Approximate values from a learned model for known or invented materials (not simulated directly).

Q: What does ML-r2SCAN with HSE06 band edges give for a K-site vacancy (V$_\text{K}$) in KSm(CO$_{3}$)$_{2}$ (C2/c) (remark: further charges may be stable; 4f levels left out)?
A: The (0/-1) charge transition level above the VBM is 1.47 eV.

Q: What does ML-r2SCAN give for Ba$_{2}$SnO$_{4}$ (P4$_{2}$/ncm)?
A: The effective hole mass is 3.7 m_e.

Task: estimate the ML-r2SCAN+U+rVV10 result for an In$_{2}$CuTiF$_{8}$(-111) slab (P-1) (from the bulk band edges).
Answer: ionization potential (IP) 5.81 eV

Task: estimate the ML-r2SCAN result for AlPd on amorphous ZrO2 (remark: a learned potential made the glass).
Answer: unrelaxed interfacial separation energy per unit area 1.76 J/m2